Estimated by a model fitted to DFT

1. Pt(001) on HfGeO4(112) (scheelite structure): surrogate r²SCAN+rVV10 (remark: this method failed a lab check: a work of adhesion's change between two substrates) W_sep 1.69 J/m^2
2. P4/mbm Nb3B2(100) on R-3m NaScO2(10-14): surrogate r²SCAN+rVV10 (remark: this method failed a lab check: work of separation) W_sep 1.68 J/m^2
3. film of K(110) on LaOCl(001): surrogate r²SCAN+rVV10 (remark: this method failed a lab check: a work of adhesion's change between two substrates) W_sep 0.35 J/m^2
4. orthorhombic LaInO3(100) on a tetragonal BaSrTi2O6(100) [perovskite (110)] substrate: surrogate r²SCAN+rVV10 W_sep 2.49 J/m^2
5. film of Al3Sc(111) on Li2O(111): surrogate r²SCAN+rVV10 (remark: this method failed a lab check: a work of adhesion's change between two substrates) W_sep 0.57 J/m^2
6. antiperovskite Ti3InN(110) on a tetragonal Mo3B2(201) substrate: surrogate r²SCAN+rVV10 W_sep 4.61 J/m^2
7. Pt(111) on Mo5Si3(101) (W5Si3 structure): surrogate r²SCAN+rVV10 (remark: this method has passed no lab check, and failed one on pairs that react) W_sep 4.71 J/m^2
8. cubic FeNi3(110) on a β-W(100) substrate: surrogate r²SCAN+rVV10 W_sep 5.38 J/m^2
9. Pm-3m TbZn(100) on P63/mmc NiSb(10-10): surrogate r²SCAN+rVV10 W_sep 2.62 J/m^2
10. cubic BaZrO3(100) on a trigonal Li2CeP2(10-11) substrate: surrogate r²SCAN+rVV10 W_sep 0.91 J/m^2
11. hexagonal SrAg5(0001) on a rhombohedral MoB2(10-11) substrate: surrogate r²SCAN+rVV10 W_sep 2.42 J/m^2
12. Cmcm V2B3(010) on Pnma PdGe(011): surrogate r²SCAN+rVV10 W_sep 3.16 J/m^2
13. orthorhombic Ir2Si(010) on a tetragonal Zr5Te4(100) substrate: surrogate r²SCAN+rVV10 W_sep 2.42 J/m^2
14. pyrite-type PtAs2(100) on a tetragonal PrOBr(001) substrate: surrogate r²SCAN+rVV10 W_sep 0.58 J/m^2
15. cubic PbSe(100) on a tetragonal Ba2CaWO6(110) substrate: surrogate r²SCAN+rVV10 W_sep 1.05 J/m^2
16. CsCl-type ThTe(110) on a trigonal AgScSe2(0001) substrate: surrogate r²SCAN+rVV10 (remark: this method failed a lab check: work of separation) W_sep 1.23 J/m^2